All results below come from a machine-learned surrogate that estimates what the named method would give; none is a calculation or measurement. Some random noise has been added.

In the ML-HSE06 description of Y(Al)-Br(N) in 2H-aluminum nitride, the binding energy (positive if they attract) (between neutral defects) is 0.26 eV.
For interstitial Ni trapped by a dopant-vacancy complex of composition Te4V in α-germanium (remark: all defects neutral), the binding energy of the added interstitial expected from ML-HSE06 is about 1.2 eV.
The interstitial-to-cluster binding energy for silicon (Si) containing the Hf interstitial attached to a monovacancy with four Se substituted in its first shell (remark: all defects neutral), according to ML-HSE06, is about 1.17 eV.
As for the Sn_{Ge}-Ru_{i} associate in zinc-blende Si0.5Ge0.5 (No. 216, modeled as an ordered alloy), the pair binding energy (neutral pair from neutral constituents, positive if bound) with ML-HSE06 comes out at 0.3 eV.
Applied to substitutional S at the buried interface of Er5Si3-covered Si(111) (remark: an idealized interface), ML-r2SCAN gives the interfacial dopant segregation energy as -4.6 eV.
The relaxed film-substrate work of separation for the Pb(111)/AlPO4(10-12) interface with an amount of Cl equivalent to 3/4 ML (remark: not checked against measurements), according to ML-r2SCAN, is 0.1 J/m^2.
Density functional theory with ML-r2SCAN+rVV10 puts the work of separation for a layer of CuZn(110) on a substrate of CoSi2(111) with 12.3 atoms of C per square nanometre sandwiched between them (remark: this method has passed no lab check, and failed one on pairs that react) at about 1.4 J/m^2.
System: an overlayer of Zn(0001) on corundum-type Al2O3(0001) with 11.5 Cl atoms per square nanometre at the buried interface (remark: not checked against measurements); functional: ML-r2SCAN; work of separation (relaxed separated slabs minus the joined interface, per unit area, with the impurity on its preferred side): about 0.6 J/m^2.
